Machine-learning estimates, not calculations

We ran surrogate r2SCAN+rVV10 on SrNb4O6(001) [P4/mmm] deposited on BeO(10-10) [P63mc] (remark: this method failed a lab check: work of separation) and found that its work of separation is 2 J/m².

When P6/mmm YCu5(0001) on Fm-3m PbS(100) is calculated with surrogate r2SCAN+rVV10 (remark: this method failed a lab check: work of separation), the work of separation is 1.87 J/m².

We ran surrogate r2SCAN+rVV10 on YZn(110) [Pm-3m] deposited on TaN(10-10) [P-6m2] and found that its work of separation is 2.56 J/m².

When LuIr2(100) [Fd-3m] deposited on Ca(111) [Fm-3m] is calculated with surrogate r2SCAN+rVV10, the work of separation is 2.74 J/m².

When Pm-3m SrHg(110) on Pnma SnS(100) is calculated with surrogate r2SCAN+rVV10 (remark: this method failed a lab check: work of separation), the work of separation is 0.91 J/m².

We ran surrogate r2SCAN+rVV10 on NiF2(101) [P42/mnm] deposited on Ca4As2O(101) [I4/mmm] and found that its work of separation is 1.17 J/m².

We ran surrogate r2SCAN+rVV10 on CaBr2(010) [Pnnm] deposited on InGaO3(10-12) [P63/mmc] and found that its work of separation is 0.95 J/m².

When V3Sb(110) [Pm-3n] deposited on Ca(111) [Fm-3m] is calculated with surrogate r2SCAN+rVV10, the work of separation is 2.31 J/m².

We ran surrogate r2SCAN+rVV10 on SrS2(001) [I4/mcm] deposited on ZnCr2O4(100) [Fd-3m] and found that its work of separation is 2.14 J/m².

We ran surrogate r2SCAN+rVV10 on CdCN2(01-12) [R-3m] deposited on CaMoO4(001) [I41/a] and found that its work of separation is 0.57 J/m².

When Pm-3m SrTl(111) on P4/mmm PdHg(110) is calculated with surrogate r2SCAN+rVV10, the work of separation is 1.66 J/m².

When P-6m2 NbN(10-10) on Pm-3m TmAu(100) is calculated with surrogate r2SCAN+rVV10, the work of separation is 3.14 J/m².

We ran surrogate r2SCAN+rVV10 on Sn(110) [I41/amd] deposited on Sb2AsS2(20-1) [C2/m] (remark: this method failed a lab check: work of separation) and found that its work of separation is 0.5 J/m².

When Fddd TiSi2(111) on I4/mcm SrS2(100) is calculated with surrogate r2SCAN+rVV10 (remark: this method failed a lab check: work of separation), the work of separation is 1.54 J/m².

We ran surrogate r2SCAN+rVV10 on Ni(001) on top of Al2O3(100) (β-gallia structure) (remark: this method failed a lab check: a work of adhesion's change between two substrates) and found that its work of separation is 0.9 J/m².

We ran surrogate r2SCAN+rVV10 on Fd-3m Ti2C(110) on I4/m Ti4O5(101) and found that its work of separation is 3.82 J/m².